A fitted model's guesses for materials that may not exist (not calculations).

With ML-r2SCAN+rVV10, we obtain for a TmNiSb(110)/rhombohedral InSe(0001) stack, lattice match 2 (remark: this method failed a lab check) an ideal work of separation (W<sub>sep</sub>) of 0.8 J/m^2.
With ML-r2SCAN+rVV10, we obtain for a Pd(100)/PbSe(111) stack (remark: this method failed a lab check) an ideal work of separation (W<sub>sep</sub>) of 1.8 J/m^2.
Calculations on F-43m ZnS(110) on F-43m TiPtGe(110) with ML-r2SCAN+rVV10 (remark: this method failed a lab check) yield an ideal work of separation (W<sub>sep</sub>) of 1.6 J/m^2.
With ML-r2SCAN+rVV10, we obtain for a SnSb<sub>2</sub>Te<sub>4</sub>(0001)/cubic CuI(110) stack (remark: this method failed a lab check) an ideal work of separation (W<sub>sep</sub>) of 0.2 J/m^2.
With ML-r2SCAN+rVV10, we obtain for R-3c PrAlO3(11-20) on Fd-3m Ga(111), fit 2 (remark: this method failed a lab check) an ideal work of separation (W<sub>sep</sub>) of 1.0 J/m^2.
With ML-r2SCAN+rVV10, we obtain for Pm-3m NiAl(110) on P6/mmm ZrB2(10-11), fit 3 (remark: this method failed a lab check) an ideal work of separation (W<sub>sep</sub>) of 3.2 J/m^2.
Calculations on an Al(110)/LaAsTe(100) stack with ML-r2SCAN+rVV10 (remark: this method failed a lab check) yield an ideal work of separation (W<sub>sep</sub>) of 0.9 J/m^2.
With ML-r2SCAN+rVV10, we obtain for a HfS<sub>2</sub>(0001)/Bi<sub>2</sub>OS<sub>2</sub>(001) stack (remark: this method failed a lab check) an ideal work of separation (W<sub>sep</sub>) of 0.3 J/m^2.
Calculations on a CaO<sub>2</sub>(001)/LiCl(100) stack with ML-r2SCAN+rVV10 (remark: this method failed a lab check) yield an ideal work of separation (W<sub>sep</sub>) of 0.3 J/m^2.
Calculations on a ZnSiN<sub>2</sub>(010)/Ge(111) stack, lattice match 3 with ML-r2SCAN+rVV10 (remark: this method failed a lab check) yield an ideal work of separation (W<sub>sep</sub>) of 1.7 J/m^2.
Calculations on Fm-3m Co2MnGa(110) on Fd-3m Si(100), fit 2 with ML-r2SCAN+rVV10 (remark: this method failed a lab check) yield an ideal work of separation (W<sub>sep</sub>) of 3.3 J/m^2.
Calculations on a BP(100)/monoclinic Ga<sub>2</sub>O<sub>3</sub>(100) stack with ML-r2SCAN+rVV10 (remark: this method failed a lab check) yield an ideal work of separation (W<sub>sep</sub>) of 1.5 J/m^2.
With ML-r2SCAN+rVV10, we obtain for Pca21 Bi2MoO6(100) on P-3m1 CaMg2Sb2(0001) (remark: this method failed a lab check) an ideal work of separation (W<sub>sep</sub>) of 1.0 J/m^2.
With ML-r2SCAN+rVV10, we obtain for a BaZrO<sub>3</sub>(100)/ScNiSb(100) stack (remark: this method failed a lab check) an ideal work of separation (W<sub>sep</sub>) of 1.6 J/m^2.
With ML-r2SCAN+rVV10, we obtain for P213 RuSi(100) on I4/mmm Ca4P2O(001) (remark: this method failed a lab check) an ideal work of separation (W<sub>sep</sub>) of 1.9 J/m^2.
Calculations on P4/mbm Nb3Si2(110) on R-3c Ga2O3(10-11), fit 2 with ML-r2SCAN+rVV10 (remark: this method failed a lab check) yield an ideal work of separation (W<sub>sep</sub>) of 2.9 J/m^2.